Machine-learning estimates, not calculations

Crystal, Space group, System, Method, Remark, Result
θ-aluminum(III) oxide, C2/m, "Sb interstitial migration, +1 charge state", surrogate r2SCAN meta-GGA, -, migration barrier 0.48 eV
4H-SiC, P63mc, F on C's site next to Sn on Si's site, surrogate HSE06 hybrid DFT, shallow levels aren't counted, E_CBM - E(−/0) 0.21 eV
monoclinic hafnium(IV) oxide, P21/c, Li(Hf)–W(Hf) center, ML-estimated HSE06 hybrid DFT, -, Eb (positive if bound) for Fermi level at the host's own trapped hole's level -0.25 eV
beta-gallium sesquioxide, -, Hf(Ga)–Be(i) center, surrogate HSE06 hybrid DFT, shallow levels aren't counted, E(+/3+) - E_VBM 3.61 eV